Neural-network predictions for possibly hypothetical materials (not calculations):

Task: estimate the ML-r2SCAN+rVV10 result for RbSiTe4Au2Se3S3 [P-1].
Answer: energy difference between the first and second conduction bands 0.38 eV

Q: What does ML-r2SCAN+rVV10 shifted to the HSE06 gap give for rhombohedral Ba8Te4Se3S [R-3m, No. 166]?
A: The long-wavelength Δn is 0.0031.